MoWSe4 (space group P-6m2), F_Se by ML-HSE06 hybrid DFT (remark: further charges may be stable) → trap level Et − Ev (+/0) 0.6 eV
Mg(0001) on a wurtzite-type GaN(10−10) substrate by ML-r2SCAN+rVV10 (remark: this method failed a lab check) → reversible work per unit area to separate the interface into two free surfaces 1.7 J m⁻²
BiInPd4Mn2 (space group R-3m), neutral V_In, In-rich by ML-r2SCAN meta-GGA → E_form 2.0 eV
HgLa2S4 (space group C2/m), Mg_La by an ML model of the study of a defect (r2SCAN+rVV10, against HSE06's band edges) (remark: further charges may be stable) → defect formation energy (DFE) with EF at the center of the band gap, under defect-favoring growth conditions 1.1 eV
Al2Ba3N4 (space group Pnna), (010) surface, from the bulk band edges by ML-HSE06 hybrid DFT → ionisation energy 1.9 eV
Ga2ZnRuY4 (space group R-3m) by ML-r2SCAN meta-GGA → modulus of elasticity in shear 39 GPa
Ta3Al/amorphous Al2O3 interface, with 4.5 O/nm² at the interface by ML-r2SCAN meta-GGA (remark: a learned potential made the glass; this method failed a lab check) → metal gate effective work function 4.0 eV
Zn7Mg2 (space group R-3m) by ML-r2SCAN meta-GGA → plasma frequency 5.6 eV
P63/mmc La(0001) on P-6m2 GaSe(0001) by ML-r2SCAN+rVV10 with HSE06 band edges (remark: this method failed a lab check) → φBn 1.1 eV
GdCsO2 (space group P6_3/mmc), Sr_Cs by ML-DD-RSH-CAM (remark: further charges may be stable) → trap level Et − Ev (+/0) 5.4 eV
β-AlGaO3–β-AlIn0.5Ga0.5O3 heterointerface on β-Al0.75Ga1.25O3(010) by an ML model of a dielectric-dependent hybrid + SOC (remark: this method failed a lab check) → conduction band lineup (β-AlIn0.5Ga0.5O3 measured from β-AlGaO3) -1.2 eV
Cu2InGaTe2Se2 (space group C2), Zn on In's site, in the growth that favours it most by ML-r2SCAN+rVV10 with HSE06 band edges (remark: further charges may be stable) → defect formation energy E^f for a mid-gap Fermi level 0.0 eV
Zn2NCl (space group Pna2_1), temperature: 300 by ML-r2SCAN+rVV10 → mean κ_lat at 300 K with no phonon–isotope scattering (r2SCAN phonon BTE) 1.4 W/(m K)
Ga4AuPtSc2 (space group P-1), (012) surface by ML-r2SCAN meta-GGA → workfunction 4.1 eV
Y2Ba3O6 (space group C2/m), (10-1) surface by ML-r2SCAN meta-GGA → ionisation energy 3.8 eV
Ca4RhTaO8 (space group Cmmm), O vacancy by ML-r2SCAN with HSE06 band edges (remark: further charges may be stable) → trap level Et − Ev (+/0) 1.7 eV